Predictions of a model fitted to DFT

Ni6Se16Ga7 (Fm-3m) / ML-r²SCAN, quasi-harmonic to first order / r²SCAN orientation-averaged coefficient of linear thermal expansion at 300 K 10.3 10⁻⁶/K
La4InGe2 (I-42d) / ML-r²SCAN, quasi-harmonic to first order / r²SCAN orientation-averaged coefficient of linear thermal expansion at 300 K 12.3 10⁻⁶/K
Ta5S8 (C2/m) / ML-DFT (r2SCAN) / average linear thermal expansion coefficient at 300 K 8.2 10⁻⁶/K
Sc3Ni8Sb (R3m) / ML-r²SCAN, quasi-harmonic to first order / r²SCAN orientation-averaged coefficient of linear thermal expansion at 300 K 12.2 10⁻⁶/K
NbZn9In3GaCu10 (P4/nmm) / ML-r²SCAN, quasi-harmonic to first order / r²SCAN orientation-averaged coefficient of linear thermal expansion at 300 K 17.9 10⁻⁶/K
Ti3Ni20P6 (Fm-3m) / ML-DFT (r2SCAN) / average linear thermal expansion coefficient at 300 K 11.5 10⁻⁶/K
Sr6Nb8Co21C3 (Cmce) / ML-DFT (r2SCAN) / average linear thermal expansion coefficient at 300 K 9.8 10⁻⁶/K
KBe2Al2AgTe6 (Pna21) / ML-r²SCAN, quasi-harmonic to first order / r²SCAN orientation-averaged coefficient of linear thermal expansion at 300 K 12.9 10⁻⁶/K
Hf3Zr4Cr2S12O8 (P-1) / ML-DFT (r2SCAN) / average linear thermal expansion coefficient at 300 K 8.2 10⁻⁶/K
BaMoO4 (I41/a) / ML-DFT (r2SCAN) / average linear thermal expansion coefficient at 300 K 11.8 10⁻⁶/K
Si3As (Pmmn) / ML-r²SCAN, quasi-harmonic to first order / r²SCAN orientation-averaged coefficient of linear thermal expansion at 300 K 5.6 10⁻⁶/K
ZnMnN (Cm) / ML-r²SCAN, quasi-harmonic to first order / r²SCAN orientation-averaged coefficient of linear thermal expansion at 300 K 12.9 10⁻⁶/K